Estimates, from a fitted model

Recall that the ML-estimated E_g of CsF0.6H0.4 is 4.8 eV.
The ML-estimated enthalpy of formation from the elements of Sm$_2$Ge$_2$O$_7$ (No. 12) is -2.8 eV/atom at ambient temperature.
So the ML-estimated enthalpy of formation ΔH_f of Rh$_2$AlSn is -0.81 eV/at..
The ML-estimated characteristic Debye temperature of Ni$_2$MnIn$_{0.73}$Fe$_{0.27}$ is roughly 310 K.
Take the ML-estimated θ_D of SMn2Si2 to be 407 kelvins.
Chapter 3 focuses on NbSbSe, with an ML-estimated heat conductivity of 13.8 W/(m K).
# ML-estimated band gap of LiFeBr$_3$: 3.58 eV
The ML-estimated volume per atom of AsSr$_2$LaS$_6$ equals 24.9 Å^3.
NaInS$_2$O$_6$ -> ML-estimated energy gap: 5.3 electron-volts
The ML-estimated unit-cell parameter a of Sr$_6$Yb$_2$Sn$_4$O$_{17}$ (No. 194) is usually quoted as 5.90 Å.
Hf$_{0.48}$Ti$_{0.52}$PbO$_3$ is characterized by an ML-estimated static dielectric constant of 370.
ZnNiMoN$_2$O$_{10}$ has an ML-estimated enthalpy of formation of -1.15 eV per atom.
The ML-estimated band gap energy of BaLiAuGeSe$_4$ at room temperature is 1.71 eV.
Furthermore, BiSbSSe$_2$ (No. 166) exhibits an ML-estimated work function of 5.97 eV.
pretty sure the ML-estimated band gap of GeSm3.3Lu0.7Te7 (P-3m1) is 0.49 eV
By comparison, the ML-estimated highest phonon frequency of Mg$_2$Zn$_5$SiAs$_6$ is 11.2 THz.